Predictions of a model fitted to DFT (not first-principles results)

Task: estimate the ML-r2SCAN result for orthorhombic Mo-Ru-Rh-Pt compound MoRuRhPt (space group Pmmm, orthorhombic).
Answer: ρ$_{0λ}$ along the best axis 6.80 ×10⁻¹⁶ Ω m²